Surrogate-model predictions

Crystal	Case	Theory	Binding energy (positive if they attract) (Fermi level at the conduction band's bottom) [eV]
hexagonal GaN	La-on-Ga substitution adjacent to a C-on-Ga substitution (La(Ga)–C(Ga))	ML-predicted DFT-HSE06	1.04